Properties predicted by machine learning for known or invented materials

With ML-r2SCAN+rVV10 shifted to the HSE06 gap, we obtain for Tl8H14Br2N2Se2 [P21/c] a birefringence at a wavelength of 589 nm of 0.164.
Calculations on trigonal Y3LaCO4 [P3, no. 143] with ML-r2SCAN shifted to the HSE06 gap yield a birefringence at a wavelength of 589 nm of 0.40.
Calculations on monoclinic ScF6 [C2/c, no. 15] with ML-r2SCAN+U+rVV10 shifted to the HSE06 gap yield a birefringence at a wavelength of 589 nm of 0.84.
With ML-r2SCAN shifted to the HSE06 gap, we obtain for K4La3InO8 [R-3m] a birefringence at a wavelength of 589 nm of 0.098.
Calculations on triclinic Ti3Sn2TePbW2O21 [P-1, no. 2] with ML-r2SCAN shifted to the HSE06 gap yield a birefringence at a wavelength of 589 nm of 0.074.
Calculations on rhombohedral IrGdCa3O6 [R3, no. 146] with ML-r2SCAN shifted to the HSE06 gap yield a birefringence at a wavelength of 589 nm of 0.074.
Calculations on δ-CdI2O6 with ML-r2SCAN+rVV10 shifted to the HSE06 gap yield a birefringence at a wavelength of 589 nm of 0.113.
Calculations on tetragonal Zn2YCeAs2O2 [P4mm, no. 99] with ML-r2SCAN shifted to the HSE06 gap yield a birefringence at a wavelength of 589 nm of 0.167.